Surrogate-model predictions

Pb (111) on a FeRh (110) substrate / surrogate r2SCAN+rVV10 / work per unit area to separate the interface into two free surfaces 2.15 J/m2
HfSiS (001) on a CuBS2 (110) substrate / surrogate r2SCAN+rVV10 (remark: this method failed a lab check: work of separation) / work per unit area to separate the interface into two free surfaces 0.34 J/m2
NbB (111) on a PbZrO3 (011) substrate / surrogate r2SCAN+rVV10 (remark: this method failed a lab check: work of separation) / work per unit area to separate the interface into two free surfaces 1.89 J/m2
V (100) on a Hf2Te (001) substrate / surrogate r2SCAN+rVV10 / work per unit area to separate the interface into two free surfaces 2.29 J/m2
hexagonal YSi2 (10-11) on a V2MoO8 (010) substrate / surrogate r2SCAN+rVV10 (remark: this method failed a lab check: work of separation) / work per unit area to separate the interface into two free surfaces 2.08 J/m2
R-3m KErS2(0001) on P21/m Zn3Mo2O9(001) / surrogate r2SCAN+rVV10 / work per unit area to separate the interface into two free surfaces 0.59 J/m2
NbB2 (10-11) on a Ti (0001) substrate / surrogate r2SCAN+rVV10 / work per unit area to separate the interface into two free surfaces 4.38 J/m2
P21/c Pd7Se2(001) on Cmc21 Bi2GeO5(110) / surrogate r2SCAN+rVV10 (remark: this method failed a lab check: work of separation) / work per unit area to separate the interface into two free surfaces 0.94 J/m2
Fm-3m Cu(100) on Fm-3m LuS(100) / surrogate r2SCAN+rVV10 / work per unit area to separate the interface into two free surfaces 1.84 J/m2
La(111) on IrSi(011) (MnP structure) / surrogate r2SCAN+rVV10 (remark: this method has passed no lab check, and failed one on pairs that react) / reversible work per unit area to separate the interface into two free surfaces 3.44 J/m2
K2S (111) on an InF3 (01-12) substrate / surrogate r2SCAN+rVV10 / work per unit area to separate the interface into two free surfaces 0.44 J/m2
Pm-3m ThRh3(100) on Fm-3m Rb2Te(110) / surrogate r2SCAN+rVV10 (remark: this method failed a lab check: work of separation) / work per unit area to separate the interface into two free surfaces 1.16 J/m2
Sr2NI (0001) on a Ba2ZrO4 (001) substrate / surrogate r2SCAN+rVV10 / work per unit area to separate the interface into two free surfaces 0.19 J/m2
Cm ScAl3N4(010) [wurtzite (11-20)] on Fddd Ag2SO4(001) / surrogate r2SCAN+rVV10 / work per unit area to separate the interface into two free surfaces 1.45 J/m2
MoP2 (010) on a LaMg2 (100) substrate / surrogate r2SCAN+rVV10 / work per unit area to separate the interface into two free surfaces 2.59 J/m2
Mo2N (001) on a ZnSe2 (100) substrate / surrogate r2SCAN+rVV10 (remark: this method failed a lab check: work of separation) / work per unit area to separate the interface into two free surfaces 2.86 J/m2